ML-RPBE gives the Cu2O5Ru(1-10) surface [P1, triclinic] an adsorption energy of CO by RPBE of -0.5 eV. ML-r2SCAN meta-GGA predicts that the AlInZn4(10-10) surface [P6_3mc, hexagonal] has an adsorption energy of S by r2SCAN of -1.3 eV. ML-RPBE predicts that the Co8GaHf3(11-20) surface [R3m, rhombohedral] has an adsorption energy of HCOO by RPBE of -2.7 eV. ML-RPBE predicts that the (10-14) surface of IrBO3 [R-3c] has an adsorption energy of N by RPBE of 0.7 eV. an ML model of the study of adsorption in HSE06+D4 (starting from r2SCAN+rVV10's structures) gives the In2PSb(010) surface [Pna2_1, orthorhombic] an adsorption energy of S by HSE06+D4 of -0.2 eV. ML-RPBE gives the Ga8Ni4Y(103) surface [I4/mmm, tetragonal] an adsorption energy of C by RPBE of 2.7 eV. ML-RPBE gives the Ag6Mg3Na2Sn7(0001) surface [P6_3/mmc, hexagonal] an adsorption energy of H by RPBE of 0.2 eV. ML-RPBE gives the CuO3Pb(201) surface [C2/m, monoclinic] an adsorption energy of O by RPBE of 3.1 eV.